Estimates, from a fitted model

# ML-estimated highest phonon frequency [wavenumbers]; ML-estimated Debye temperature θ_D [K]; ML-estimated bulk modulus [GPa]; ML-estimated room-temperature thermal conductivity [W/(m K)]; ML-estimated volume per atom [Å³]
orthorhombic rubidium gadolinium bis(molybdate) (Pbcn, no. 60): 940 266 44.4 2.2 16.32
RbMg$_{2}$BCl$_{2}$O$_{3}$: 1300 295 30.2 2.7 20.8
trifluoroarsine: 690 186 9.1 1.3 16.48
F$_{2}$: 1100 157 4.01 2.3 15.15
Ca3P2 (R-3c): 290 368 46.9 4.5 27.3
As0.25B0.75: 1000 738 122 47 11.02
CoS$_{2}$C: 1100 373 63 7.7 15.88
Na$_{11}$Gd$_{12}$Fe$_{3}$O$_{28}$: 640 390 102 1.8 13.82